Estimates, from a fitted model

Columns: ML-estimated volume per atom [Å^3]; ML-estimated incompressibility [GPa]; ML-estimated highest phonon frequency [THz]
SrAsHO₄ is 13.11 63 52.0
KSb₉Co₂ is 25.6 66 7.10
RbSe₁₁Yb₇ is 26.4 57 5.94
Nb2BiS is 19.39 121 12.1
Pr₃.₉₇Lu₀.₀₃Ir₂Se₃O₇ is 16.61 109 17.0
Sr₂TmNbO₆ (P2₁/c, #14) is 13.82 145 23.8
Tb₃Ge₂Te₁₀Cl₉ is 30.9 24.7 8.97
Na2MgFe2Si4O12F2 (P21/c) is 11.57 102 31.5